These calculated values have been blurred a little, so none is exact

{"formula": "HfZrO4", "sg": "Pc", "case": "one C atom in place of a host O atom with La at a site normally held by Zr as its nearest neighbour, an ordered alloy", "xc": "approximate HSE06", "transition level for -1/-3 relative to the VBM [eV]": 4.01}